Surrogate-model predictions

Calculations on Pnma Ni2Si(101) on P63/mcm Ti5Si3(10-11) with ML-predicted r²SCAN+rVV10 yield a work of separation of 4.2 J/m².
With ML-predicted r²SCAN+rVV10, we obtain for a film of monoclinic CuAl(001) on cubic NdPdBi(110) (remark: this method failed a lab check: work of separation) a work of separation of 2 J/m².
With ML-predicted r²SCAN+rVV10, we obtain for Im-3m Cr(110) on Im-3m W(100) a work of separation of 4.5 J/m².
Calculations on a film of cubic DyNiSb(110) on tetragonal CuAlTe2(110) with ML-predicted r²SCAN+rVV10 yield a work of separation of 1.4 J/m².
Calculations on a film of tetragonal Zr2Si(001) on trigonal Ho2O2Se(0001) with ML-predicted r²SCAN+rVV10 (remark: this method failed a lab check: work of separation) yield a work of separation of 2.2 J/m².
Calculations on P42/mnm MoO2(101) on Pbcm TlF(100) with ML-predicted r²SCAN+rVV10 (remark: this method failed a lab check: work of separation) yield a work of separation of 0.7 J/m².
Calculations on a film of trigonal TiSe2(0001) on monoclinic MoTe2(001) with ML-predicted r²SCAN+rVV10 yield a work of separation of 0.4 J/m².
Calculations on P21/c Co2Al9(001) on Fd-3m TiW(100) [bcc (100)] with ML-predicted r²SCAN+rVV10 yield a work of separation of 4.4 J/m².